Surrogate-model predictions

zinc-blende GaAs, Si on Ga's site next to interstitial Cr by ML-estimated HSE06 (remark: shallow levels aren't counted) => +2/+1 level, VBM-referenced 0.55 eV
4H-SiC, 1NN complex of a single Pd atom replacing C with the C monovacancy by ML-estimated HSE06 (remark: shallow levels aren't counted) => energy of the +3/+2 transition above the valence band top 0.15 eV
polar orthorhombic HfO2, Lu_Hf-Ta_Hf pair by ML-predicted HSE06 (remark: shallow levels aren't counted) => 0/-1 level, VBM-referenced 4.82 eV
InGaZnO4 [P2/m], boron substituting for zinc next to strontium on the zinc site, an ordered alloy by ML-predicted HSE06 (remark: shallow levels aren't counted) => ε(+2/+1) referenced to the valence band edge 0.12 eV
β-Si3N4, La_Si-Sn_Si pair by ML-predicted HSE06 (remark: shallow levels aren't counted) => thermodynamic charge transition level (0/-1) from the valence band 1.41 eV
periclase (MgO), vacancy of Mg next to a vacancy of Mg by ML-HSE06 (remark: shallow levels aren't counted) => thermodynamic charge transition level (-1/-2) from the valence band 1.35 eV
cubic diamond (C), substitutional manganese adjacent to the vanadium interstitial by ML-HSE06 (remark: shallow levels aren't counted) => (1+/0) defect level above the top of the valence band 2.92 eV
anatase (TiO2), Na_Ti-Sr_Ti pair by ML-estimated HSE06 (remark: shallow levels aren't counted) => transition level above valence band (-3/-5) 1.9 eV
wurtzite GaN [P63mc], C-on-Ga substitution paired with the Si-on-N substitution at nearest-neighbour distance by ML-HSE06 (remark: shallow levels aren't counted) => transition level above valence band (+4/+3) 0.53 eV
wurtzite ZnO, complex of Sn occupying one Zn site and S substituting for O at nearest-neighbour separation by ML-HSE06 (remark: shallow levels aren't counted) => thermodynamic charge transition level (+1/0) from the valence band 2.46 eV
α-SnO [P4/nmm], Al_Sn substitutional defect with the F_O substitutional defect as its nearest neighbour by ML-predicted HSE06 (remark: shallow levels aren't counted) => +1/0 charge-state transition energy above the VBM 0.03 eV
bulk hexagonal BN, nearest-neighbor pair of silicon substituting for boron and substitutional lutetium on the boron sublattice by ML-estimated HSE06 (remark: shallow levels aren't counted) => (0/-1) level measured from the valence band maximum 3.78 eV
rutile GeO2, C on O's site next to Si on Ge's site by ML-HSE06 (remark: shallow levels aren't counted) => transition level above valence band (+2/0) 1.93 eV
cubic GaSb, substitutional Fe on the Ga sublattice paired with a Si_Sb substitution by estimated HSE06 (remark: shallow levels aren't counted) => ε(0/-1) − E_V 0.07 eV
2H-MoS2 [P63/mmc], K at a Mo site paired with an extra, interstitial N atom by ML-estimated HSE06 (remark: shallow levels aren't counted) => location of ε(+1/0) above the valence band edge 0.02 eV
α-Al2O3, Te on the O sublattice paired with Be at an interstitial site at nearest-neighbour distance by ML-estimated HSE06 (remark: shallow levels aren't counted) => ε(+4/+2) referenced to the valence band edge 1.19 eV
2H-tungsten(IV) selenide, pair made of a vanadium interstitial defect and O at the Se position by estimated HSE06 (remark: shallow levels aren't counted) => E(2+/+) - E$_{VBM}$ 0.86 eV
2H-AlN, Sn at a site normally held by Al next to interstitial Cl by ML-predicted HSE06 (remark: shallow levels aren't counted) => transition level above valence band (+2/+1) 2.41 eV
germanium, F_Ge-N_Ge complex by ML-estimated HSE06 (remark: shallow levels aren't counted) => transition level above valence band (+1/0) 0.53 eV
alpha-quartz SiO2 [P3221], Ag_Si substitution next to an O_i interstitial by estimated HSE06 (remark: shallow levels aren't counted) => transition level above valence band (-1/-2) 3.82 eV
bixbyite In2O3, complex of a Cu interstitial and a F interstitial by ML-predicted HSE06 (remark: shallow levels aren't counted) => transition level above valence band (+1/0) 1.79 eV
silicon (Si), vanadium interstitial defect adjacent to a Cu interstitial defect by ML-predicted hybrid DFT (HSE06) (remark: shallow levels aren't counted) => charge-state transition level (2+/+) referenced to the VBM 0.48 eV
cuprite Cu2O, substitutional Y on the Cu site paired with the Fe_Cu substitutional defect at nearest-neighbour distance by estimated HSE06 (remark: shallow levels aren't counted) => position of the +2/+1 level above the VBM 0.92 eV
monoclinic ZrO2 [P21/c], Sc at a site normally held by Zr in the first coordination shell of a vacancy on the Zr sublattice by surrogate HSE06 (remark: shallow levels aren't counted) => -1/-2 thermodynamic level (from VBM) 2.14 eV